Estimates, from a fitted model

Columns: ML-estimated hardness H [GPa]; ML-estimated mean atomic volume [Å³]; ML-estimated bulk modulus K [GPa]
Ni0.4Fe0.4Cr0.194Mn0.006: 1.8 11.86 160
PH8CSeN3O4: 0.8 10.30 17
MoC: 23 10.25 350
Sc0.62V0.38B2: 25 9.13 220
B1 Co1 Fe1 Pt1: 7.1 10.98 240
K9 Se6 Sm1: 0.64 34.9 21
Si0.01Ge0.99: 6.8 22.7 73
PbS2: 1.6 23.6 56
Co1 Cu1 Fe1 Ni1: 1.9 11.49 160
As1 Nb1 O1: 10 14.46 190
Cu0.027Ag0.003Te2.94As1.94: 1.4 28.4 32
Mg0.03Zn0.201Fe1.809Mo2.98O8: 6.6 11.09 150
C5 Hf1 Mo1 Nb1 Ti1 Zr1: 24 11.56 250